Estimates, from a fitted model

For each compound: ML-estimated maximum zone-centre phonon frequency [cm⁻¹]; ML-estimated total thermal conductivity [W m⁻¹ K⁻¹]; ML-estimated bulk modulus [GPa]; ML-estimated volume per atom V₀ [Å³]
CeNb3S9 444 1.48 65 20
MnCaGaO$_{6}$ 801 3.99 104 11.9
MgHOCl 2526 4.41 40.7 12.9
orthorhombic ZnNdO$_{3}$ (Pnma, no. 62) 632 3.43 154 12.2
RhHg$_{3}$Zn$_{6}$O$_{14}$ 709 2.51 139 12.6
Gd2CuS4O12 1174 2.39 48.3 13.7
Sr$_{3}$N$_{2}$ 426 2.41 61 23
F0.192H1.728Y 1233 24.2 79 12.2
Sr3CaNb2O9 825 2.12 124 13.9
BiFe$_{7}$O$_{12}$ 691 5.3 181 10.8
K2LiSc0.99S0.01F6 (Fm-3m) 523 2.52 46.0 13.7
Ca2FeI6 210 1.06 16.7 38
Ag$_{2}$NiBr$_{4}$ 215 0.496 28.3 25
AlLaB 604 17.9 82 19.7
SiPdO$_{4}$ 955 16.5 60 12.1
CrGdS$_{2}$O 531 2.78 111 16.3
SiSb2 324 13.5 53 25
orthorhombic CdH$_{4}$InSN (Pbca, no. 61) 2173 1.23 19.1 14.5
ZnLi$_{2}$F$_{4}$ 571 2.85 62 10.4
NaSc(TeO4)2 833 5.3 120 12.0
Sc$_{2}$Lu$_{3}$Na$_{3}$Se$_{9}$ 244 1.62 43.7 25
MnCd$_{4}$O$_{5}$ 405 4.47 146 12.8
MnRb$_{2}$KC$_{6}$O$_{6}$ 1875 1.85 38.3 16.1
Na2HgBr4 207 0.53 16.1 30
FeYPO 552 5.2 115 14.8
WSr$_{2}$BaO$_{6}$ 823 1.54 108 15.4
monoclinic RuNF (P2$_{1}$/c, no. 14) 752 11.2 171 10.7
Al0.1Co0.9P 470 10.3 180 12.1
SmSb12Ru4 238 2.30 100 23
Ni6Si4Sm 438 13.0 162 13.0
SbSe 199 1.03 39.8 27
AgTe$_{4}$Ni 198 9.7 50.0 25